Output of a DFT surrogate for possibly hypothetical materials (not first-principles results)

When Nb18 Ni1 O36 Ti5 (P3) is calculated with ML-r2SCAN+U, the high-frequency dielectric constant ε∞ is 9.5.
When Cd3 Fe4 Ge8 O32 Zn9 (Pmc21) is calculated with ML-HSE06, on the structure from r2SCAN+U, the high-frequency dielectric constant ε∞ is 3.55.
We ran ML-r²SCAN on lithium hexafluoroantimonate (R-3) and found that its optical dielectric constant calculated with r2SCAN is 2.04.
We ran ML-r²SCAN on KBiTe2 (Fd-3m) and found that its optical dielectric constant calculated with r2SCAN is 10.6.
We ran ML-HSE on IrMgO(AsO4) (P-1) and found that its high-frequency dielectric constant ε∞ is 4.14.
When Cs1 F7 Sc2 (Cmmm) is calculated with ML-PBEsol+U, the high-frequency dielectric constant ε∞ is 2.41.
When Cs1 F10 Fr1 O2 S1 Te1 (P1) is calculated with ML-HSE, the high-frequency dielectric constant ε∞ is 1.99.
We ran ML-r2SCAN+U and PBEsol+U on inverse spinel nickel aluminate (P4122) and found that its high-frequency dielectric constant ε∞ is 3.64.
When Mo2 Nb1 O16 Y5 (P2/c) is calculated with ML-HSE, the high-frequency dielectric constant ε∞ is 4.32.
When Cu5 Na2 O14 Si4 (P-1) is calculated with ML-HSE, the high-frequency dielectric constant ε∞ is 3.01.
We ran ML-HSE on La2 O4 P1 (C2) and found that its high-frequency dielectric constant ε∞ is 4.62.
We ran ML-r2SCAN and r2SCAN+rVV10 on Au1 Ba2 S5 Y1 (Cmc21) and found that its high-frequency dielectric constant ε∞ is 6.58.